Output of a DFT surrogate for possibly hypothetical materials:

Crystal & Space group & Theory & Remark & Result \\
\hline
cubic NaCl(100) with a hexagonal Pt$_2$B(0001) overlayer & - & ML-r2SCAN+rVV10 with HSE06 band edges & this method failed a lab check & n-type barrier height 2.94 eV \\
a-HfSiO$_4$–CdV interface, with 7 O/nm² at the interface & - & ML-r2SCAN & a learned potential made the glass; this method failed a lab check & effective work function of the metal on the dielectric 4.59 eV \\
monoclinic Gd$_3$BiO$_3$(100) deposited on tetragonal CuGaTe$_2$(110) & - & ML-r2SCAN+rVV10 with HSE06 band edges & 4f levels left out & valence-band edge of Gd$_3$BiO$_3$ above that of CuGaTe$_2$ 1.07 eV \\
HfSi$_4$Ti & Amm2, no. 38 & ML-r2SCAN & - & estimated bandgap energy 0.00 eV \\
(110) Al$_2$SiTe surface & I-42d, no. 122 & ML-r2SCAN+rVV10 & - & ionization potential (IP) 5.13 eV \\
(110) CCoLa$_2$Pt surface & P4/mmm, no. 123 & ML-RPBE & - & DFT-RPBE adsorption energy E$_{ads}$ of H -0.55 eV \\
amorphous SiO$_2$/HfO$_2$ interface modified by an oxide layer of 50 at.% Ti and 50 at.% Sr on a cation basis & - & ML-r2SCAN & a learned potential made the glass; this method failed a lab check; the HfO2 is largely crystalline & ΔV$_{th}$ -0.638 V \\
(015) O$_5$OsPb$_2$ surface & Immm, no. 71 & ML-r2SCAN & - & specific surface energy 0.51 J m-2 \\
FeNi$_3$Te$_4$ & P-43m, no. 215 & ML-r2SCAN & - & free-carrier plasma frequency 2.59 eV \\
(100) BeHfNa$_2$Te$_4$ surface & I-4, no. 82 & ML-r2SCAN & - & specific surface energy 0.22 J m-2 \\
amorphous Ti63H17B12N8 at 2.918 g/cm³ & - & ML-r2SCAN+rVV10 & a learned potential made the glass & modulus of elasticity 234 GPa \\
amorphous 30.7In$_2$O$_3$–41.8HfO$_2$–15.7SnO$_2$–11.8WO$_3$ (mol%) & - & ML-r2SCAN & a learned potential made the glass & static dielectric constant 17.1 \\
Tl2ZrI4F2 & I4/mmm & ML-r2SCAN+rVV10 & - & hole mass 0.67 m_0 \\
(01-11) Si$_4$TiV surface & P-3m1, no. 164 & ML-r2SCAN & - & specific surface energy 1.79 J m-2 \\
PbSe$_5$U$_2$ & P2$_1$/c, no. 14 & ML-r2SCAN & - & optical permittivity ε$_{opt}$ 12.0 \\
Cr$_5$NbPt$_6$ & Immm, no. 71 & ML-r2SCAN & - & estimated bandgap energy 0.00 eV \\